Estimated by a model fitted to DFT

| Compound | Functional | Remark | Work of separation W_sep [J m⁻²] |
|---|---|---|---|
| B6As (0001) (R-3m)/K3Bi (0001) (P63/mmc) junction | ML-r2SCAN+rVV10 | - | 1.11 |
| Ir(001) on Si-ended V3Si(111) (A15 structure) | ML-r2SCAN+rVV10 | this method has passed no lab check, and failed one on pairs that react | 5.8 |
| P6/mmm LaCu2(10-10) on P6/mmm NdGa2(10-12) | ML-r2SCAN+rVV10 | - | 2.58 |
| W2C (010) (Pbcn)/MoP2 (021) (Cmc21) junction | ML-r2SCAN+rVV10 | - | 3.41 |
| PtSn (10-10) (P63/mmc)/Mg2NF (101) (I41/amd) junction | ML-r2SCAN+rVV10 | this method failed a lab check: work of separation | 1.22 |
| Cmcm AgCuS(110) on R-3m Ba3Nb2O8(01-12) | ML-r2SCAN+rVV10 | - | 0.72 |
| Mo5Si3 (101) (I4/mcm)/IrAs3 (110) (Im-3) junction | ML-r2SCAN+rVV10 | this method failed a lab check: work of separation | 3.39 |
| LaSn3 (110) (Pm-3m)/ScNi2 (100) (Fd-3m) junction | ML-r2SCAN+rVV10 | - | 2.87 |
| FeRh (100) (Pm-3m)/BiCuS2 (001) (Pnma) junction | ML-r2SCAN+rVV10 | this method failed a lab check: work of separation | 2.88 |
| Pt3Ge (211) (I4/mcm)/ScRh3 (111) (Pm-3m) junction | ML-r2SCAN+rVV10 | - | 3.88 |
| IrF3 (0001) (R-3c)/MgPdF6 (0001) (R-3) junction | ML-r2SCAN+rVV10 | - | 2.4 |
| HfIr3 (111) (Pm-3m)/BaAg5 (0001) (P6/mmm) junction | ML-r2SCAN+rVV10 | - | 2.93 |
| Fm-3m Pb(111) on Im-3m K(110) | ML-r2SCAN+rVV10 | - | 0.65 |
| Mo(110) on PdCoO2(01−11) (delafossite structure) | ML-r2SCAN+rVV10 | this method has passed no lab check, and failed one on pairs that react | 3.75 |
| I4/mcm Hf2Ge(112) on P-421m BaTe3(101) | ML-r2SCAN+rVV10 | this method failed a lab check: work of separation | 2.17 |
| Au (110) (Fm-3m)/SrMg2Sb2 (0001) (P-3m1) junction | ML-r2SCAN+rVV10 | this method failed a lab check: work of separation | 1.91 |